This document contains no calculations or measurements, only machine-learned estimates of what each named method would give. Some random noise has been added.

The entry for a defect pair in SiGe, ordered as zinc blende (the real alloy is random) with a single Pt interstitial next to Ga substituting for Si records the estimated HSE06 defect-pair binding energy (all species neutral, positive for attraction) as about 1.0 eV.
The estimated HSE06 data give the defect-pair binding energy (all species neutral, positive for attraction) for a defect pair in SiGe, ordered as zinc blende (the real alloy is random) with one Fe atom in an interstitial position next to Nb at an interstitial site as 1.12 eV.
For a single O interstitial added to a vacant site bordered by one Se in substitutional positions in Si, we find the estimated HSE06 trap binding energy (last interstitial only, all species neutral, positive if trapped) to be about 2.3 eV.
Going by estimated HSE06, the sequential binding energy (energy with which the preformed neutral cluster holds one further neutral interstitial) for Ge containing one Cr atom in an interstitial position attached to a vacancy whose nearest neighbours include one Ga should be about 3.2 eV.
The estimated HSE06 interstitial-to-cluster binding energy for the complex formed when a single vanadium interstitial joins a cluster of four Se substituted next to a vacancy in Ge (Fd-3m) (remark: all defects neutral) is 1.63 eV.
For the binding energy (separated minus paired, all defects neutral) for the 1NN complex of an extra Mn atom between lattice sites with interstitial vanadium in silicon, the estimated HSE06 value is 1.5 eV.
Estimated HSE06 | Ge containing Mo at an interstitial site attached to a vacancy whose nearest neighbours include two Sn | sequential binding energy (energy with which the preformed neutral cluster holds one further neutral interstitial) | 2.1 eV
Within the estimated HSE06 approximation, the pair stabilization energy (energy saved by combining two neutral defects into a neutral complex) for the 1NN complex of one In atom in place of a host Ge atom with Li substituting for Ge in SiGe (F-43m) takes the value 1.1 eV.
Note on silicon containing the Cr_i defect attached to a cluster of two In substituted next to a vacancy: attachment energy (one extra neutral interstitial joining a neutral cluster, positive if bound) with estimated HSE06 is 1.63 eV.
The estimated HSE06 complex binding energy (sum of the two neutral formation energies minus that of the neutral pair) for germanium containing Sn on the Ge sublattice and substitutional As on the Ge site as nearest neighbours is about 0.3 eV.
Estimated HSE06 interstitial binding energy (relative to the existing neutral cluster and a distant neutral interstitial, positive if bound) for germanium containing an extra Al atom between lattice sites attached to a single Se2V defect: 3.6 eV.
According to estimated HSE06, the pair stabilization energy (energy saved by combining two neutral defects into a neutral complex) for the nearest-neighbour configuration of an extra O atom between lattice sites and interstitial Cr in SiGe, ordered as zinc blende (the real alloy is random) equals 0.8 eV.
The estimated HSE06 value of the pair binding strength (energy by which the neutral pair lies below its separate neutral constituents) for the B interstitial directly beside a substitutional N atom in Ge (Fd-3m) is about 4.0 eV.
The table lists the estimated HSE06 pair dissociation energy (energy needed to split the neutral pair into isolated neutral defects) for an extra C atom between lattice sites directly beside interstitial N in silicon as about 2.23 eV.
